Estimates for ideal, clean interfaces

Task: estimate the ML-r2SCAN+rVV10 result for P42/ncm AuBr(001) on I4/mmm Ca4Bi2O(001).
Answer: work of separation 0.35 J/m²

Task: estimate the ML-r2SCAN+rVV10 result for P6/mmm ZrB2 (10-11) grown on P6_3mc BeO (11-20) (remark: this method failed a lab check: work of separation).
Answer: work of separation 0.69 J/m²

Q: What does ML-r2SCAN+rVV10 give for Fm-3m Co2FeAl(110) on Fm-3m Al(100)?
A: The work of separation is 3.65 J/m².

Task: estimate the ML-r2SCAN+rVV10 result for C2/m Ni3Sn4(100) on Pm-3m HfIr3(100).
Answer: work of separation 4.09 J/m²

Q: What does ML-r2SCAN+rVV10 give for P4/nmm NdOCl (001) grown on Fm-3m LiF (100)?
A: The work of separation is 0.24 J/m².

Q: What does ML-r2SCAN+rVV10 give for P4/nmm HfSiS (001) grown on Immm Nb3B4 (001)?
A: The work of separation is 2.32 J/m².

Q: What does ML-r2SCAN+rVV10 give for P6_3/mmc V2AlC (0001) grown on Imm2 Cu2SnTe3 (010)?
A: The work of separation is 2.62 J/m².

Q: What does ML-r2SCAN+rVV10 give for P6_3/mmc Ti (10-10) grown on P6_3/mmc Mg (0001)?
A: The work of separation is 2.38 J/m².

Q: What does ML-r2SCAN+rVV10 give for Cmcm InPO4 (011) grown on F-43m AlP (100)?
A: The work of separation is 2.2 J/m².

Q: What does ML-r2SCAN+rVV10 give for Fm-3m PtIn2 (110) grown on P6_3/mmc Nb2GaC (10-10)?
A: The work of separation is 1.7 J/m².

Task: estimate the ML-r2SCAN+rVV10 result for P6_3/mmc InGaO3 (10-12) grown on P2_1/c Ag2SiS3 (001).
Answer: work of separation 0.52 J/m²

Task: estimate the ML-r2SCAN+rVV10 result for Pm-3m MgPd (110) grown on Fm-3m TiC (100).
Answer: work of separation 1.9 J/m²